Estimates from a network trained on simulations (not first-principles results)

With an ML model of an independent-particle absorption spectrum (r²SCAN, shifted to HSE06's gap), we obtain for Fe8GeO14 (Pnnm) a n(589 nm) of 2.25.

With ML-r²SCAN+U shifted to the HSE06 gap, we obtain for Sr2CoMoO6 (C2/m, #12) an Abbe value of 11.0.

With ML-r2SCAN, we obtain for FeCuNiGe (Immm) (remark: probably metallic, and in good metals electrons carry most of the heat) a lower limit of lattice thermal conductivity of 1.10 W/m-K.

Calculations on Ba3Co2TeO9 (P63mc) (at 300 K) with ML-r²SCAN+U yield a median mean free path (MFP) of heat-conducting phonons of 20.8 nm.

Calculations on Zr$_{2}$AuSn$_{3}$ (Cm) with ML-r2SCAN yield a single-crystal elastic constant C11 of 156 GPa.

Calculations on I41/a BaMoO4(001) on Fm-3m Th(111), fit 3 with ML-r²SCAN+rVV10 yield a minimum atom–atom distance between film and substrate of 2.38 angstrom.

With ML-r²SCAN shifted to the HSE06 gap, we obtain for RbHfZnSbIF$_{9}$ (P-1) a long-wavelength birefringence of 0.121.

With ML-r2SCAN, we obtain for Hf6Zr6Ti3PdRu2 (R-3m) a reflectance at 650 nm of 58.6 %.

Calculations on Re$_{2}$PCl$_{13}$ (P2$_{1}$/m) (at 300 K) with ML-r²SCAN+rVV10 yield a c-axis lattice thermal conductivity of 0.48 W/m-K.

Calculations on MgTi$_{7}$Zn$_{3}$Co (Im-3m) with ML-r2SCAN yield a theoretical density of 5.33 g/cc.

Calculations on ordered Hf$_{0.5}$Zr$_{2.5}$Ta$_{2}$ (P3m1) with ML-r2SCAN yield a position of the lowest plasmon resonance of 18.5 eV.

With ML-r²SCAN+rVV10 shifted to the HSE06 gap, we obtain for Mg$_{7}$ZnAg$_{2}$Se$_{7}$I$_{32}$ (P2/m) a n(589 nm) of 2.92.

With ML-r²SCAN+rVV10, we obtain for Na4Re2Ge3Se12 (P21/m) a cohesive energy per atom with spin-orbit coupling (SOC) of 3.64 eV atom⁻¹.

With ML-r²SCAN+rVV10, we obtain for ZrNCl (Pmmn) a predicted dE_g^dir/d ln V of 0.19 eV.

With ML-r2SCAN, we obtain for Sr2Au2In3 (C2/m) an ε$_{2}$^inter(2 eV) of 15.1.

With ML-r2SCAN, we obtain for Zn5Mg (Cmmm) a bulk modulus of elasticity of 72 GPa.